At the ML-r²SCAN level, the neutral V_Ge defect in ZnAl₂GeN₄ (I-42m) (under germanium-rich conditions) shows a formation energy E_f of 8.34 eV. At the ML-r²SCAN level, the neutral V_In defect in La₃MgIn₁₂ (P4/mmm) (under indium-rich conditions) shows a formation energy E_f of 0.61 eV.